Calculated results with some random noise added

formula & symmetry & case & method & remark & result \\
\hline
zinc-blende InP & - & C on P's site next to P on In's site & approximate HSE06 & - & binding energy (attraction positive) for C_P(-1) + P_In(+2) → C_P–P_In(+1) 1.33 eV \\
monoclinic HfO2 & P21/c & single Lu atom replacing Hf immediately neighbouring substitutional Lu on the Hf site & approximate HSE06 & the host may rearrange around Lu_Hf–Lu_Hf(0) & defect-pair binding energy for Lu_Hf(0) + Lu_Hf(0) → Lu_Hf–Lu_Hf(0) 0.85 eV \\
monoclinic ZrO2 & P21/c & N at an O site beside a Mg_Zr substitution & approximate HSE06 & - & binding energy when E_F lies at mid-gap -0.9 eV \\